Estimated by a model fitted to DFT

At the ML-estimated r2SCAN+rVV10 level, a film of KErS2 (0001) on tetragonal BaTiO3 (100) shows a W_sep of 0.59 J m⁻².
According to ML-estimated r2SCAN+rVV10, a film of TiSi (110) on PdCoO2 (01-15) has a W_sep of 3.71 J m⁻².
According to ML-estimated r2SCAN+rVV10, a film of Ru5Si3 (010) on CaMoO4 (101) (remark: this method failed a lab check: work of separation) has a W_sep of 0.97 J m⁻².
According to ML-estimated r2SCAN+rVV10, a film of FeGa3 (001) on YNiSb (100) has a W_sep of 2.46 J m⁻².
According to ML-estimated r2SCAN+rVV10, I4/m Ti5Se4(110) on I4/mmm Sr4P2O(001) (remark: this method failed a lab check: work of separation) has a W_sep of 0.73 J m⁻².
At the ML-estimated r2SCAN+rVV10 level, Fm-3m Cu(100) on P21/c Ba2Bi2O5(100) (remark: this method failed a lab check: work of separation) shows a W_sep of 1.02 J m⁻².
According to ML-estimated r2SCAN+rVV10, R3m NiS(11-20) on R-3m B13C2(01-15) has a W_sep of 2.6 J m⁻².
At the ML-estimated r2SCAN+rVV10 level, a film of CoSi (100) on Dy (0001) shows a W_sep of 3.62 J m⁻².
At the ML-estimated r2SCAN+rVV10 level, a film of YB2 (10-11) on NbP (001) shows a W_sep of 3.52 J m⁻².
At the ML-estimated r2SCAN+rVV10 level, a film of Mo3B2 (110) on SrHBr (001) (remark: this method failed a lab check: work of separation) shows a W_sep of 0.63 J m⁻².
At the ML-estimated r2SCAN+rVV10 level, a film of Ta3B2 (111) on KrF2 (112) (remark: this method failed a lab check: work of separation) shows a W_sep of 6.61 J m⁻².
At the ML-estimated r2SCAN+rVV10 level, Fm-3m GeTe(110) on Pbcn MgTe2O5(110) shows a W_sep of 0.4 J m⁻².
According to ML-estimated r2SCAN+rVV10, a film of RbPrSe2 (10-14) on cubic C (111) has a W_sep of 1.3 J m⁻².
According to ML-estimated r2SCAN+rVV10, a film of V2AlC (0001) on SrMg2Bi2 (10-11) (remark: this method failed a lab check: work of separation) has a W_sep of 1.92 J m⁻².
According to ML-estimated r2SCAN+rVV10, a film of KTaO3 (110) on NaLuS2 (10-14) has a W_sep of 0.82 J m⁻².
According to ML-estimated r2SCAN+rVV10, a film of Hf5Si3 (10-10) on bcc W (110) has a W_sep of 5.54 J m⁻².